Surrogate-model predictions

β-gallium(III) oxide (No. 12), Li<sub>Ga</sub>-Y<sub>Ga</sub> complex | estimated HSE | complex binding energy for Fermi level at the host's own trapped hole's level (> 0 is attractive) 0.52 eV
HfO2 (Pca21), La on Hf's site next to P on O's site | surrogate HSE | complex binding energy for La<sub>Hf</sub>[1-] + P<sub>O</sub>[5+] → (La<sub>Hf</sub>–P<sub>O</sub>)[4+] (> 0 is attractive) 1.39 eV